Surrogate-model predictions

- Cu3Au(100) [Pm-3m] on NdOBr(001) [P4/nmm]: ML-r2SCAN+rVV10 (remark: this method failed a lab check: work of separation) work of separation 0.4 J/m²
- Ni3Sn4(001) [C2/m] on LaInO3(110) [Pnma]: ML-r2SCAN+rVV10 (remark: this method failed a lab check: work of separation) work of separation 1.1 J/m²
- Zr2InN(10-10) [P6_3/mmc] on BeS(110) [F-43m]: ML-r2SCAN+rVV10 (remark: this method failed a lab check: work of separation) work of separation 0.8 J/m²
- MnGa(001) [P4/mmm] on SnSe(100) [Pnma]: ML-r2SCAN+rVV10 (remark: this method failed a lab check: work of separation) work of separation 1.6 J/m²